# Predictions of a model fitted to DFT for materials that may not exist

ML-r²SCAN+rVV10 run on tetragonal CsCaIBr2 (#140) finished: hole mass = 2.19 m_e
ML-r²SCAN, averaged at 300 K, over all directions run on Li2YBiTe (P-1) finished: mean hole mass = 0.36 mₑ